None of the values below was calculated or measured; each is a machine-learned estimate of what the named method would yield. Some random noise has been added.

Entry for a single W atom replacing Si and the Hf interstitial in adjacent positions in the SiC (P63mc) lattice: ML-predicted HSE06 pair binding strength (energy by which the neutral pair lies below its separate neutral constituents) = 3.0 eV.
The ML-predicted HSE06 data give the pair binding energy (neutral charge states, negative if unbound) for Ga2O3 containing P occupying one Ga site and the W_i defect as nearest neighbours as about 1.07 eV.
For a complex of a single B atom replacing Zr and the Zr monovacancy at nearest-neighbour separation in monoclinic ZrO2 (remark: all defects neutral), we find the ML-predicted HSE06 pair binding energy to be 0.14 eV.
The ML-predicted HSE06 prediction for the defect-pair binding energy (all species neutral, positive for attraction) of the first-neighbour pair formed by the V_Sr defect and substitutional Br on the O site in tetragonal SrTiO3 is 4.20 eV.
Result for the Cl-on-O substitution directly beside the Hf_In substitutional defect in bixbyite In2O3 (remark: all defects neutral), ML-predicted HSE06 level, pairwise binding energy: -0.1 eV.
What does ML-predicted HSE06 give for the defect-defect binding energy of one Bi atom in place of a host O atom and an interstitial Nb atom on neighbouring sites in fluorite CeO2 (remark: all defects neutral)? 1.5 eV.
ML-predicted HSE06 | the 1NN complex of the F_S substitutional defect with interstitial Cl in WS2 (P63/mmc) (remark: all defects neutral) | pairwise binding energy | 3.05 eV
In this work, the pair dissociation energy (energy needed to split the neutral pair into isolated neutral defects) for a vacancy on the Si sublattice paired with the W_Si substitutional defect at nearest-neighbour distance in 4H-SiC at the ML-predicted HSE06 level is about 1.71 eV.
The ML-predicted HSE06 prediction for the neutral-pair binding energy (positive when the pair is more stable than its separate neutral parts) of a single P atom replacing O paired with Ca occupying one Si site at nearest-neighbour distance in orthorhombic Si2N2O is 1.9 eV.
With the ML-predicted HSE06 functional, the neutral-pair binding energy for a single Ti atom replacing Zn as a nearest neighbour of one Zr atom in an interstitial position in zinc-blende ZnTe works out to 1.3 eV.
Density functional theory with ML-predicted HSE06 puts the pair binding strength (energy by which the neutral pair lies below its separate neutral constituents) for Na at a site normally held by Sn with Cl substituting for O as its nearest neighbour in SnO2 at about 3.8 eV.
Note on a complex of one S atom in an interstitial position and F at a site normally held by O at nearest-neighbour separation in rhombohedral LaAlO3 (remark: all defects neutral): defect-pair binding energy with ML-predicted HSE06 is 3.33 eV.
The value we adopt for the ML-predicted HSE06 binding energy (separated minus paired, all defects neutral) of the As monovacancy and the Ru_Ga substitutional defect on neighbouring sites in GaAs (F-43m) is 1.4 eV.
Estimated pair stabilization energy (energy saved by combining two neutral defects into a neutral complex) for a pair of adjacent defects in zinc-blende InP comprising Cr at an interstitial site and the Zn interstitial (ML-predicted HSE06): 0.6 eV.
Result for Pd at an interstitial site and Cl on the C sublattice on neighbouring sites in SiC (P63mc), ML-predicted HSE06 level, neutral-pair binding energy: 2.2 eV.
In the case of C occupying one O site next to substitutional Fe on the Hf site in polar orthorhombic HfO2, the defect binding energy (pair and separate parts all uncharged, positive means bound) from ML-predicted HSE06 is 2.9 eV.
